Machine-learning estimates, not calculations

Q: What does estimated r2SCAN+rVV10 give for P4/nmm BiOCl(001) on Pnnm FeAs2(010)?
A: The ideal work of separation (W_sep) is 0.2 J m⁻².

Q: What does estimated r2SCAN+rVV10 give for a film of AgCoO2(0001) (P63/mmc) on SiS2(100) (Ibam)?
A: The ideal work of separation (W_sep) is 0.6 J m⁻².

Q: What does estimated r2SCAN+rVV10 give for a film of LaAlO3(01-12) (R-3c) on YN(100) (Fm-3m)?
A: The ideal work of separation (W_sep) is 0.9 J m⁻².

Task: estimate the estimated r2SCAN+rVV10 result for a film of Rb2Se(111) (Fm-3m) on LaGaO3(110) (Pnma).
Answer: ideal work of separation (W_sep) 0.8 J m⁻²

Q: What does estimated r2SCAN+rVV10 give for a film of MgV2O6(001) (C2/m) on GaN(100) (F-43m)?
A: The ideal work of separation (W_sep) is 2.3 J m⁻².

Task: estimate the estimated r2SCAN+rVV10 result for a film of ZrN(100) (Fm-3m) on Y6WO12(01-12) (R-3) (remark: this method failed a lab check: work of separation).
Answer: ideal work of separation (W_sep) 1.5 J m⁻²

Task: estimate the estimated r2SCAN+rVV10 result for a film of Ir2Si(001) (Pnma) on Sb2S3(101) (Pnma) (remark: this method failed a lab check: work of separation).
Answer: ideal work of separation (W_sep) 2 J m⁻²

Task: estimate the estimated r2SCAN+rVV10 result for a film of Fe(110) (Im-3m) on Ir3Si(110) (I4/mcm).
Answer: ideal work of separation (W_sep) 5.1 J m⁻²

Task: estimate the estimated r2SCAN+rVV10 result for P6/mmm TaB2(0001) on P63/mmc Sm(0001).
Answer: ideal work of separation (W_sep) 3.8 J m⁻²

Task: estimate the estimated r2SCAN+rVV10 result for a film of Ti5Te4(110) (I4/m) on ThSe(100) (Fm-3m).
Answer: ideal work of separation (W_sep) 0.7 J m⁻²

Task: estimate the estimated r2SCAN+rVV10 result for a film of V8N(100) (P42/mnm) on Mo3B2(100) (P4/mbm).
Answer: ideal work of separation (W_sep) 5.7 J m⁻²

Q: What does estimated r2SCAN+rVV10 give for a film of Tm(10-10) (P63/mmc) on WS2(0001) (P63/mmc) (remark: this method failed a lab check: work of separation)?
A: The ideal work of separation (W_sep) is 1.7 J m⁻².

Q: What does estimated r2SCAN+rVV10 give for Pm-3m NdHg(111) on I4/mmm WSi2(110)?
A: The ideal work of separation (W_sep) is 2.6 J m⁻².

Q: What does estimated r2SCAN+rVV10 give for the interface between CuAu(101) and B-terminated ReB2(0001) (remark: this method has passed no lab check, and failed one on pairs that react)?
A: The separation work is 2.1 J m⁻².

Q: What does estimated r2SCAN+rVV10 give for a film of Ag2ZnSiS4(010) (Pc) on Li3N(11-20) (P6/mmm)?
A: The ideal work of separation (W_sep) is 1.6 J m⁻².

Q: What does estimated r2SCAN+rVV10 give for a film of Ti5Al2C3(0001) (R-3m) on LaAlO3(0001) (R-3c) (remark: this method failed a lab check: work of separation)?
A: The ideal work of separation (W_sep) is 2 J m⁻².